Neural-network predictions for materials that may not exist:

At the ML-r2SCAN+rVV10 level, tantalum phosphide (001) deposited on tellurium trioxide (10-11) (remark: this method failed a lab check) shows a work of separation of 6.1 J m⁻².

At the ML-HSE level, Sb12FeO20 [I222] shows an optical permittivity ε_opt of 4.8.

At the ML-r²SCAN level, amorphous Si0.52Al0.4Sc0.08O1.76 (remark: a learned potential made the glass) shows an E_form of -3.0 eV/atom.

At the ML-r2SCAN+rVV10 level, YPSe4 [P2_1/c, #14] shows a CBM effective mass of 0.8 m_e.

At the ML-HSE06 on a learned potential's paths level, F migration by the vacancy mechanism in Eu(OH)F [C2/m] (charge: 1, path: the easiest) shows a diffusion barrier of 0.9 eV.

At the ML-r2SCAN+rVV10 with HSE06 band edges level, vanadium nitride (100)/1L-ZrS3 (remark: this method failed a lab check) shows an electron Schottky barrier of 0.0 eV.

At the ML-r²SCAN level, amorphous Co0.51Nb0.25Zr0.18Ge0.06 (remark: a learned potential made the glass) shows an E_form of -0.1 eV/atom.

According to ML-r2SCAN+rVV10, amorphous Ga0.36Ge0.41Te0.23 (remark: a learned potential made the glass) has an E_form of 0.0 eV/atom.